Values estimated by a neural network for real and hypothetical materials:

compound  space group  system  method  remark  formation energy with the Fermi level at midgap [eV]
LiBSe₂  Cc  Li_{B} defect, in the growth that favours it most  ML-r²SCAN with HSE06 band edges  further charges may be stable  0.77